Estimated by a model fitted to DFT

At the estimated r²SCAN+rVV10 level, a film of cubic ThRh3(110) on hexagonal WN(10-10) shows a W_sep of 2.9 J/m².

According to estimated r²SCAN+rVV10, a film of hexagonal CoSn(10-10) on cubic VIr3(100) has a W_sep of 4.9 J/m².

According to estimated r²SCAN+rVV10, a film of tetragonal Pd4S(100) on orthorhombic Y3Ge4(001) has a W_sep of 3.6 J/m².

According to estimated r²SCAN+rVV10, a film of tetragonal In(101) on hexagonal PdTe(10-10) has a W_sep of 1.1 J/m².

According to estimated r²SCAN+rVV10, Al(111) on ZrSiO4(100) (zircon structure) (remark: this method failed a lab check: a work of adhesion's change between two substrates) has a W_sep of 0.9 J/m².

According to estimated r²SCAN+rVV10, a film of hexagonal YCu5(11-21) on hexagonal CaAgAs(10-10) (remark: this method failed a lab check: work of separation) has a W_sep of 2.2 J/m².

At the estimated r²SCAN+rVV10 level, a film of hexagonal HfB2(0001) on cubic LaMg2(111) shows a W_sep of 4.5 J/m².

According to estimated r²SCAN+rVV10, a film of cubic HfRu(100) on monoclinic In2Si2O7(010) (remark: this method failed a lab check: work of separation) has a W_sep of 3.3 J/m².

According to estimated r²SCAN+rVV10, Fm-3m ErAs(100) on P4/nmm BaZrN2(001) (remark: this method failed a lab check: work of separation) has a W_sep of 1.2 J/m².

According to estimated r²SCAN+rVV10, P6/mmm NbB2(10-11) on Fm-3m LaMg3(111) has a W_sep of 2.5 J/m².

At the estimated r²SCAN+rVV10 level, a film of cubic Fe(111) on rhombohedral B6As(0001) (remark: this method failed a lab check: work of separation) shows a W_sep of 3.4 J/m².

According to estimated r²SCAN+rVV10, a film of cubic Ni3Ge(110) on orthorhombic GeAsSe(001) (remark: this method failed a lab check: work of separation) has a W_sep of 2.1 J/m².